Estimated by a model fitted to DFT

compound	space group	case	method	remark	result
monoclinic HfO2	P21/c	Mn on Hf's site next to interstitial Li	ML-estimated HSE06	shallow levels aren't counted	(−/2−) thermodynamic transition level above the valence band edge 4.56 eV
ZnO	-	nearest-neighbor N_O–Cd_Zn pair	ML-estimated HSE06	-	binding energy Eb (Fermi level at the conduction band minimum, > 0 is attractive) 0.02 eV
tetragonal SnO	-	nearest-neighbor Mg_Sn–Mg_Sn pair	estimated HSE06	shallow levels aren't counted	(0/2−) thermodynamic transition level above the valence band edge 0.44 eV
h-BN	P6_3/mmc, No. 194	nearest-neighbor Se_N–N_B pair	estimated HSE06	-	binding energy Eb ((N_B–Se_N)⁺ from N_B⁰ + Se_N⁺, > 0 is attractive) 1.5 eV
Si	-	nearest-neighbor Ni_i–F_Si pair	estimated HSE06	shallow levels aren't counted	(2+/+) thermodynamic transition level above the valence band edge 0.14 eV
θ-Al2O3	C2/m	Nb on Al's site next to interstitial C	ML-predicted HSE06	shallow levels aren't counted	(3+/2+) thermodynamic transition level above the valence band edge 1.6 eV
beta-Ga2O3	-	nearest-neighbor O_i–Co_i pair	surrogate HSE06	-	binding energy Eb (Fermi level at the conduction band minimum, > 0 is attractive) 1.45 eV
cubic In2O3	-	nearest-neighbor Co_i–Zr_In pair	ML-HSE06	shallow levels aren't counted	(3+/2+) thermodynamic transition level above the valence band edge 1.56 eV
rutile GeO2	P42/mnm	Se on O's site next to Sr on Ge's site	estimated HSE06	shallow levels aren't counted	(−/2−) thermodynamic transition level above the valence band edge 2.15 eV
4H-SiC	P6_3mc, No. 186	nearest-neighbor In_Si–B_C pair	ML-estimated HSE06	shallow levels aren't counted	(+/0) thermodynamic transition level above the valence band edge 0.06 eV
GaAs	-	nearest-neighbor V_Ga–Al_Ga pair	surrogate HSE06	-	binding energy Eb (neutral pair from neutral constituents, > 0 is attractive) 0.03 eV
InP	-	nearest-neighbor Se_P–F_P pair	surrogate HSE06	shallow levels aren't counted	(3+/+) thermodynamic transition level above the valence band edge 0.53 eV